GeThSeS3 (P-6m2)
functional: ML-r2SCAN+rVV10
gap slope with pressure: -44 meV/GPa

LiYP5IO16 (P21/c)
functional: ML-r2SCAN
gap slope with pressure: 15 meV/GPa

monoclinic barium zirconium sulfide (Ba2Zr3S8) (C2/m, no. 12)
functional: ML-r2SCAN+rVV10
gap slope with pressure: -25 meV/GPa

triclinic Ba2B2O5 (P-1, no. 2)
functional: ML-r2SCAN
gap slope with pressure: 80 meV/GPa

monoclinic RaYLiTe2Se (Pm, no. 6)
functional: ML-r2SCAN+rVV10
gap slope with pressure: -63 meV/GPa

Ba2CaZrSe5 (Cmc21)
functional: ML-r2SCAN+rVV10
gap slope with pressure: -68 meV/GPa

CrGeO3(OH) (P2/m)
functional: ML-r2SCAN
gap slope with pressure: 28 meV/GPa